Surrogate-model predictions

Compound  Space group  Case  Functional  Remark  Result
Si  -  vacancy paired with the C interstitial (V_Si–C_i)  ML-estimated HSE06 hybrid DFT  shallow levels aren't counted  transition level above valence band (0/-1) 0.93 eV
alpha-Al2O3  R-3c  Lu on Al's site next to Mg on Al's site  ML-estimated HSE06 hybrid DFT  -  binding energy (positive if they attract) (Fermi level at mid-gap) 0.03 eV
m-HfO2  -  Ti on the Hf site paired with the Cu interstitial (Ti_Hf–Cu_i)  ML-predicted HSE06 hybrid DFT  -  binding energy (positive if they attract) (Ti_Hf(-1) + Cu_i(+1) → Ti_Hf–Cu_i(0)) 0.8 eV
zinc-blende GaAs  F-43m  Ge on Ga's site next to O on As's site  ML-HSE06 hybrid DFT  -  binding energy (positive if they attract) (Ge_Ga(+1) + O_As(-1) → Ge_Ga–O_As(0)) 1 eV
fluorite CaF2  -  Y on the Ca site paired with the O interstitial (Y_Ca–O_i)  surrogate HSE06 hybrid DFT  shallow levels aren't counted  transition level above valence band (0/-1) 4.24 eV
C  Fd-3m, no. 227  diffusion of C-site H via C vacancies, diamond-cubic, q = -1  ML-predicted r2SCAN meta-GGA  -  migration barrier 4.42 eV
β-Ga2O3  -  O monovacancy paired with the K interstitial (V_O–K_i)  ML-predicted HSE06 hybrid DFT  shallow levels aren't counted  transition level above valence band (+3/+1) 2.4 eV
cubic Sc2O3  Ia-3  Te on O's site next to interstitial Cu  ML-HSE06 hybrid DFT  -  binding energy (positive if they attract) (Te_O(0) + Cu_i(+2) → Te_O–Cu_i(+2)) 0.6 eV
InGaZnO4  P2/m, no. 10  As on the O site paired with Si on the Zn site (As_O–Si_Zn), ordered arrangement of the alloy atoms  surrogate HSE06 hybrid DFT  -  binding energy (positive if they attract) (Fermi level at mid-gap) 0.23 eV
Y2O3  Ia-3, no. 206  interstitial N diffusion, bixbyite, q = +3  ML-r2SCAN meta-GGA  -  migration barrier 1.34 eV
zinc-blende Si0.5Ge0.5  -  Zn on the Ge site paired with the Cu interstitial (Zn_Ge–Cu_i), ordered arrangement of the alloy atoms  ML-predicted HSE06 hybrid DFT  -  binding energy (positive if they attract) (between neutral defects) 2.02 eV
GaSb  -  P on the Sb site paired with Te on the Sb site (P_Sb–Te_Sb)  estimated HSE06 hybrid DFT  -  binding energy (positive if they attract) (P_Sb(0) + Te_Sb(+1) → P_Sb–Te_Sb(+1)) 0.05 eV